Surrogate-model predictions

At the ML-HSE06 level, an yttrium-on-molybdenum substitution neighboring a tin-on-molybdenum substitution in 2H-molybdenum(IV) sulfide shows a complex binding energy ((Sn_Mo–Y_Mo)′ from Sn_Mo^× + Y_Mo′, energy released on pairing) of 0.23 eV.
According to ML-estimated HSE06, Nb on Si's site next to Se on C's site in 4H-SiC (space group P63mc) (remark: shallow levels aren't counted) has a (+2/+3) level relative to the valence band maximum of 0.69 eV.
At the ML-predicted r2SCAN level, Lu migration by the vacancy mechanism in MgO (space group Fm-3m) (rock-salt, on Mg's site, paired with a vacancy of Mg, charge -1) shows a migration barrier of 3.1 eV.
According to ML-HSE06, the indium vacancy neighboring a nitrogen-on-phosphorus substitution in indium monophosphide has a complex binding energy ((N_P–V_In)^• from N_P^× + V_In^× + h⁺, energy released on pairing) of 0.28 eV.
At the ML-predicted HSE06 level, a native gallium interstitial neighboring a boron-on-gallium substitution in monoclinic gallia shows a complex binding energy ((B_Ga–Ga_i)^• from B_Ga^× + Ga_i^•, energy released on pairing) of 1.97 eV.
At the surrogate HSE06 level, germanium diffusing interstitially in bixbyite indium sesquioxide (q = 0) shows a migration barrier of 1.13 eV.
At the ML-estimated HSE06 level, an interstitial iron atom neighboring an iron-on-indium substitution in indium gallium zinc oxide (space group P2/m) (an ordered alloy) shows a complex binding energy (neutral defects, energy released on pairing) of 1.31 eV.
According to ML-HSE06, Sn on Ga's site next to interstitial Li in wurtzite GaN (space group P63mc) has a complex binding energy ((Sn_Ga–Li_i)^•• from Sn_Ga^• + Li_i^•, energy released on pairing) of -0.45 eV.
According to ML-predicted r2SCAN, hafnium diffusing interstitially in gallium(III) antimonide (q = 0) has a migration barrier of 1.45 eV.
According to estimated HSE06, a nitrogen-on-oxygen substitution neighboring a lithium-on-hafnium substitution in monoclinic hafnium dioxide (space group P21/c) (remark: shallow levels aren't counted) has a (-4/-2) level relative to the valence band maximum of 2.98 eV.
According to surrogate HSE06, Fe on Sc's site next to a vacancy of O in cubic Sc2O3 (space group Ia-3) has a complex binding energy (E_F at the CBM, energy released on pairing) of 0.84 eV.
According to estimated HSE06, an interstitial potassium atom neighboring a scandium-on-zirconium substitution in monoclinic zirconium oxide (space group P21/c) has a complex binding energy (E_F at midgap, energy released on pairing) of 0.51 eV.
At the ML-predicted HSE06 level, a sodium-on-aluminum substitution neighboring a boron-on-aluminum substitution in aluminium nitride shows a complex binding energy ((B_Al–Na_Al)′′ from B_Al^× + Na_Al′′, energy released on pairing) of 0.38 eV.
At the surrogate HSE06 level, a rhenium-on-gallium substitution neighboring a chlorine-on-arsenic substitution in CuAu-type In0.5Ga0.5As (an ordered alloy) (remark: shallow levels aren't counted) shows a (+1/+2) level relative to the valence band maximum of 0.44 eV.
At the surrogate HSE06 level, a tin-on-aluminum substitution neighboring a manganese-on-aluminum substitution in alpha-aluminium oxide (remark: shallow levels aren't counted) shows a (+1/+2) level relative to the valence band maximum of 1.76 eV.
At the estimated HSE06 level, a lithium-on-silicon substitution neighboring an arsenic-on-silicon substitution in zincblende Si0.5Ge0.5 (an ordered alloy) (remark: shallow levels aren't counted) shows a (-2/-1) level relative to the valence band maximum of 0.59 eV.
According to ML-estimated HSE06, Te on F's site next to interstitial Co in CaF2 (space group Fm-3m) has a complex binding energy (E_F at the CBM, energy released on pairing) of 0.38 eV.
According to surrogate HSE06, a strontium-on-tin substitution neighboring a nitrogen-on-oxygen substitution in alpha-tin(II) oxide (remark: shallow levels aren't counted) has a (-1/0) level relative to the valence band maximum of 0.32 eV.
At the ML-HSE06 level, Cl on S's site next to interstitial Ni in zinc-blende ZnS (space group F-43m) shows a complex binding energy ((Cl_S–Ni_i)^• from Cl_S^• + Ni_i^×, energy released on pairing) of 0.13 eV.
At the surrogate HSE06 level, an interstitial vanadium atom neighboring a substitutional nitrogen dopant in germanium shows a complex binding energy (E_F at midgap, energy released on pairing) of 1.84 eV.
According to ML-HSE06, an interstitial carbon atom neighboring an iron-on-tungsten substitution in 2H-tungsten(IV) selenide (space group P63/mmc) has a complex binding energy (E_F at midgap, energy released on pairing) of 1.37 eV.
At the ML-predicted HSE06 level, oxygen-vacancy-assisted migration of oxygen-site tellurium in zircon-type hafnium(IV) silicate (q = 0) shows a migration barrier of 4.55 eV.
At the surrogate HSE06 level, a nitrogen-on-oxygen substitution neighboring a lithium-on-germanium substitution in α-quartz germanium oxide (remark: shallow levels aren't counted) shows a (0/+1) level relative to the valence band maximum of 2.11 eV.
According to ML-estimated r2SCAN, Nb migration by the interstitial mechanism in BN (space group P63/mmc) (hexagonal, charge +2) has a migration barrier of 0.65 eV.